ML-r2SCAN predicts that Ta₃Zr₂Si₄ in P2₁/c, monoclinic has an interband contribution to ε2 at 1.25 eV of 28.3.
ML-r2SCAN gives Ca₃Hf₂Si₃Pd in P3̄m1, trigonal an interband contribution to ε2 at 1.25 eV of 18.6.
ML-r2SCAN gives Ga₃Pd₄MgCa₂ in P4̄m2, tetragonal an interband contribution to ε2 at 1.25 eV of 25.6.
ML-r2SCAN+rVV10 predicts that PdTeCu in C2/m has an interband contribution to ε2 at 1.25 eV of 16.8.
ML-r2SCAN gives NiCr₁₀ZnZr₆ in R3, rhombohedral an interband contribution to ε2 at 1.25 eV of 40.1.
ML-r2SCAN gives Sr2IrSe in Pnma an interband contribution to ε2 at 1.25 eV of 5.65.
ML-r2SCAN predicts that Ga₆Pd₂Sr in P6/mmm, hexagonal has an interband contribution to ε2 at 1.25 eV of 35.3.
ML-r2SCAN gives Au₃Cu₆Co₈Br₄ in P4/nbm, tetragonal an interband contribution to ε2 at 1.25 eV of 22.6.
ML-r2SCAN gives Sc6P3Se2S in C2/m an interband contribution to ε2 at 1.25 eV of 2.91.
ML-r2SCAN predicts that Mg₃SrSi₂ in C2/m, monoclinic has an interband contribution to ε2 at 1.25 eV of 15.5.
ML-r2SCAN gives AlZn₁₁La in C2/m, monoclinic an interband contribution to ε2 at 1.25 eV of 49.2.
ML-r2SCAN gives Sn₂Ir₃In in P6/mmm, hexagonal an interband contribution to ε2 at 1.25 eV of 22.5.
ML-r2SCAN predicts that LaGe in Cmcm, orthorhombic has an interband contribution to ε2 at 1.25 eV of 17.8.
ML-r2SCAN predicts that Ga₅Pd₂Mg in Immm, orthorhombic has an interband contribution to ε2 at 1.25 eV of 41.5.
ML-r2SCAN gives Ho₅B₆ in Cmmm, orthorhombic an interband contribution to ε2 at 1.25 eV of 15.6.
ML-r2SCAN gives CaAl₄Au₃La₂ in P4̄m2, tetragonal an interband contribution to ε2 at 1.25 eV of 20.6.
ML-r2SCAN gives WPt₆Cu₂Hf₄ in I4mm, tetragonal an interband contribution to ε2 at 1.25 eV of 24.1.
ML-r2SCAN gives Cu₇Ca₁₀O₃ in P6̄m2, hexagonal an interband contribution to ε2 at 1.25 eV of 15.1.
ML-r2SCAN predicts that ordered Sb₁.₅As₀.₅RuPt in I4̄2m, tetragonal has an interband contribution to ε2 at 1.25 eV of 21.8.
ML-r2SCAN gives Y4PdAg2Ga in R-3m an interband contribution to ε2 at 1.25 eV of 13.7.
ML-r2SCAN predicts that Cr₂NaN₃ in Cmc2₁, orthorhombic has an interband contribution to ε2 at 1.25 eV of 12.2.
ML-r2SCAN predicts that CuTiHf₂ in P4/mmm, tetragonal has an interband contribution to ε2 at 1.25 eV of 38.7.
ML-r2SCAN predicts that YNbZn3Pd14 in P63mc has an interband contribution to ε2 at 1.25 eV of 31.4.
ML-r2SCAN+rVV10 gives Te3Pd2PtSe3 in P-1 an interband contribution to ε2 at 1.25 eV of 34.5.
ML-r2SCAN gives Ir₃Sn₃Ca₄Sr₂ in P2₁/m, monoclinic an interband contribution to ε2 at 1.25 eV of 18.6.
ML-r2SCAN predicts that PtIrRhSc in F4̄3m, cubic has an interband contribution to ε2 at 1.25 eV of 42.4.
ML-r2SCAN gives Ga₉Pt₂Sr₃ in Immm, orthorhombic an interband contribution to ε2 at 1.25 eV of 30.2.
ML-r2SCAN gives Y3Mg3Pd2Al in P-6m2 an interband contribution to ε2 at 1.25 eV of 25.5.
ML-r2SCAN predicts that MgCr2CuSn in Cmmm has an interband contribution to ε2 at 1.25 eV of 26.0.
ML-r2SCAN+U gives SiNi6BiO13 in P3m1 an interband contribution to ε2 at 1.25 eV of 6.7.
ML-r2SCAN+rVV10 predicts that ordered HgTe₀.₅S₀.₅ in Pnma, orthorhombic has an interband contribution to ε2 at 1.25 eV of 4.60.
ML-r2SCAN predicts that ZnPt₄Pr in P6̄m2, hexagonal has an interband contribution to ε2 at 1.25 eV of 32.3.